Surrogate-model predictions

estimated r2SCAN predicts that interstitial cobalt diffusion in InGaZnO4 [P2/m] (ordered crystalline, charge +3) has a migration barrier of 1.28 eV.
surrogate HSE06 gives Be interstitial carrying total charge +2 in YF3 (orthorhombic) a kinetic barrier to long-range diffusion of 0.98 eV.
ML-estimated HSE06 gives Mo migration by the interstitial mechanism in BeO [P63mc] (wurtzite, charge +4) a long-range migration barrier of 2.62 eV.
estimated r2SCAN predicts that migration of interstitial Ga in CaF2 [Fm-3m] (fluorite-type, charge +1) has a diffusion barrier of 1.25 eV.
surrogate HSE06 gives Al hopping via vacancies in ZrO2 [P42/nmc] (tetragonal, on Zr's site, paired with a vacancy of Zr, charge -5) a migration barrier of 2.49 eV.
ML-predicted r2SCAN predicts that the +1 state of Ru_int in Cu2O (cuprite) has an activation energy for migration of 0.83 eV.
surrogate r2SCAN gives the +1 state of interstitially diffusing As in wurtzite ZnO a migration enthalpy of 0.81 eV.
estimated r2SCAN predicts that migration of interstitial sulfur in HfO2 [Pca21] (polar orthorhombic, charge 0) has a diffusion barrier of 1.05 eV.
ML-HSE06 gives the interstitial Nb atom [+5] in Al2O3 (corundum) a migration barrier of 4.69 eV.
ML-HSE06 predicts that interstitial N atoms with charge 0 in Si [Fd-3m] (diamond-cubic) has an activation energy for migration of 1.04 eV.
ML-r2SCAN predicts that interstitial yttrium diffusion in BN [P63/mmc] (hexagonal, charge +1) has a migration barrier of 0.32 eV.
ML-r2SCAN predicts that Be_i, q = 0 in ZnSe [F-43m] (zinc-blende) has a diffusion barrier of 0.75 eV.
ML-r2SCAN gives diffusing Co interstitials carrying total charge +2 in InGaAs2 (ordered zinc-blende) a migration enthalpy of 0.45 eV.
ML-estimated r2SCAN gives Sb_Sn + V_Sn complex with charge -3 in SnO2 [P42/mnm] (rutile) a rate-limiting migration barrier of 3.11 eV.
estimated HSE06 gives Ta interstitial, q = +1 in ZnS [F-43m] (zinc-blende) a migration barrier of 1.21 eV.
ML-predicted HSE06 gives diffusing O interstitials in the +2 charge state in diamond a migration enthalpy of 4.09 eV.